In₂PtRh₃ [No. 123]
functional: ML-r2SCAN
bare intraband plasma frequency ħω_p: 4.36 eV

La₁₂Sn₂As₃Au₃ [No. 150]
functional: ML-r2SCAN
bare intraband plasma frequency ħω_p: 1.39 eV

Mg₃Th₅B [No. 193]
functional: ML-r2SCAN
bare intraband plasma frequency ħω_p: 2.89 eV

Pt₈LaSr₃ [No. 160]
functional: ML-r2SCAN
bare intraband plasma frequency ħω_p: 4.06 eV

Mg3Rh2As [P4/mmm]
functional: ML-r2SCAN
bare intraband plasma frequency ħω_p: 5.81 eV

YMgPdCu [F-43m]
functional: ML-r2SCAN
bare intraband plasma frequency ħω_p: 6.20 eV

Be₁₂Pd [No. 139]
functional: ML-r2SCAN
bare intraband plasma frequency ħω_p: 4.40 eV

Co5Sn15Se6S4 [Cm]
functional: ML-r2SCAN
bare intraband plasma frequency ħω_p: 1.76 eV

RhGaScMg₂YLa₂ [No. 160]
functional: ML-r2SCAN
bare intraband plasma frequency ħω_p: 2.57 eV

Pt₂IrLaSi₂ [No. 164]
functional: ML-r2SCAN
bare intraband plasma frequency ħω_p: 4.99 eV

Al₄Ga₂La₃ [No. 12]
functional: ML-r2SCAN
bare intraband plasma frequency ħω_p: 3.32 eV

CaGe₃Zn₄ [No. 123]
functional: ML-r2SCAN
bare intraband plasma frequency ħω_p: 3.74 eV

Ga₃RhSc₄ [No. 123]
functional: ML-r2SCAN
bare intraband plasma frequency ħω_p: 3.50 eV

Zr18SnC17 [P-31m]
functional: ML-r2SCAN
bare intraband plasma frequency ħω_p: 2.92 eV

Al₂₂La₃Ba₃ [No. 71]
functional: ML-r2SCAN
bare intraband plasma frequency ħω_p: 3.01 eV

ThZrSb [No. 139]
functional: ML-r2SCAN
bare intraband plasma frequency ħω_p: 3.90 eV